Machine-learning estimates, not calculations

[ML-r2SCAN+rVV10] C2/m Ta2Te3(20-1) on P42/n Nb3Si(100): work of separation = 1.5 J/m²
[ML-r2SCAN+rVV10] NaCl-type TbAs(100) grown on tetragonal Ba2ZrO4(001) (remark: this method failed a lab check: work of separation): work of separation = 1.1 J/m²
[ML-r2SCAN+rVV10] orthorhombic Ti9Se2(010) grown on L12 Ni3Si(110): work of separation = 3.6 J/m²
[ML-r2SCAN+rVV10] full-Heusler Co2FeAl(100) grown on tetragonal ZrS(001): work of separation = 2.1 J/m²
[ML-r2SCAN+rVV10] tetragonal Ti5Si4(001) grown on face-centered cubic Ni(100): work of separation = 4.5 J/m²
[ML-r2SCAN+rVV10] C2/c Pd5B2(100) on Pca21 HfO2(210) (remark: this method failed a lab check: work of separation): work of separation = 1.4 J/m²
[ML-r2SCAN+rVV10] rhombohedral HgIn(01-12) grown on tetragonal SnO2(101) (remark: this method failed a lab check: work of separation): work of separation = 1.3 J/m²
[ML-r2SCAN+rVV10] hcp Er(0001) grown on AlB2-type ThNi2(10-11): work of separation = 2.9 J/m²